| compound | space group | case | method | remark | result |
|---|---|---|---|---|---|
| a-Ge₀.₂₈Te₀.₀₃Se₀.₆₉ | - | - | ML-r²SCAN+rVV10 | a learned potential made the glass | Young's modulus 13.8 GPa |
| C₁₇H₁₃F₄NOS | P1̄ | migration of the O vacancy, ion charge: 1, path: the easiest | ML-HSE06 on a learned potential's paths | - | migration barrier 1.11 eV |